Machine-learning estimates, not calculations

rhombohedral Ni3C (11-23)/hexagonal YGa2 (11-20) was studied in ML-r2SCAN+rVV10, where its interfacial work of separation equals 3.4 J/m^2.

I4/mcm Mo2B(211) on Fm-3m Al(100) was studied in ML-r2SCAN+rVV10, where its interfacial work of separation equals 3.8 J/m^2.

hexagonal WC (10-10)/tetragonal MnF2 (100) was studied in ML-r2SCAN+rVV10 (remark: this method failed a lab check: work of separation), where its interfacial work of separation equals 0.6 J/m^2.

hexagonal GaN (10-10)/wurtz-stannite AgCd2GaS4 (110) was studied in ML-r2SCAN+rVV10, where its interfacial work of separation equals 0.9 J/m^2.

Within ML-r2SCAN+rVV10, hexagonal Dy (10-11)/orthorhombic AlInN2 (010) [wurtzite (10-10)] (remark: this method failed a lab check: work of separation) is found to have an interfacial work of separation of 3.2 J/m^2.

rhombohedral CaSnF6 (01-12)/TiO2 (101) (I41/amd) was studied in ML-r2SCAN+rVV10, where its interfacial work of separation equals 0.7 J/m^2.

Within ML-r2SCAN+rVV10, Pm-3m RuAl(110) on P4/mmm CuAu(001) is found to have an interfacial work of separation of 3.8 J/m^2.

Within ML-r2SCAN+rVV10, I4/mmm In(101) on Fddd BaAu2P4(001) (remark: this method failed a lab check: work of separation) is found to have an interfacial work of separation of 1.2 J/m^2.

OsB2 (210) (ruthenium diboride structure) with a Mg (0001) overlayer was studied in ML-r2SCAN+rVV10 (remark: this method has passed no lab check, and failed one on pairs that react), where its interfacial work of separation equals 2.4 J/m^2.

cubic PtAl (100)/rhombohedral Bi2Se3 (0001) was studied in ML-r2SCAN+rVV10 (remark: this method failed a lab check: work of separation), where its interfacial work of separation equals 0.8 J/m^2.

Within ML-r2SCAN+rVV10, Pm-3m Cu3Au(100) on Fm-3m Pt(100) is found to have an interfacial work of separation of 4.3 J/m^2.

Within ML-r2SCAN+rVV10, cubic LaMg2 (100)/monoclinic CoGe (110) is found to have an interfacial work of separation of 2.9 J/m^2.

B35 CoSn (0001)/NaCl-type GdSb (100) was studied in ML-r2SCAN+rVV10, where its interfacial work of separation equals 2.2 J/m^2.

YSi (111) (CrB structure) with a Rh (111) overlayer was studied in ML-r2SCAN+rVV10 (remark: this method has passed no lab check, and failed one on pairs that react), where its interfacial work of separation equals 3.9 J/m^2.

cubic Fe (110)/cubic Ir (111) was studied in ML-r2SCAN+rVV10, where its interfacial work of separation equals 5.6 J/m^2.

Within ML-r2SCAN+rVV10, Im-3m Fe(110) on F-43m BeTe(111)B (remark: this method failed a lab check: work of separation) is found to have an interfacial work of separation of 1.3 J/m^2.